formula  functional  remark  result
SiO<sub>2</sub>-Y<sub>2</sub>O<sub>3</sub>-La<sub>2</sub>O<sub>3</sub> glass (21.7 mol% Y<sub>2</sub>O<sub>3</sub> and 9.9 mol% La<sub>2</sub>O<sub>3</sub>, balance SiO<sub>2</sub>)  ML-r²SCAN  a learned potential made the glass  predicted electronic gap counting tail states 4.58 eV
Si<sub>0.77</sub>Al<sub>0.19</sub>Mg<sub>0.04</sub>O<sub>1.865</sub> glass  ML-r²SCAN  a learned potential made the glass  predicted electronic gap counting tail states 4.88 eV
Si<sub>0.67</sub>Sc<sub>0.19</sub>Al<sub>0.14</sub>O<sub>x</sub>N<sub>y</sub> glass (N/(N+O) = 0.2)  ML-HSE  a learned potential made the glass  predicted electronic gap counting tail states 4.53 eV
Sb<sub>6</sub>Se<sub>65</sub>Si<sub>29</sub> glass  ML-r2SCAN+D3  a learned potential made the glass  predicted energy gap excluding band tails 2.23 eV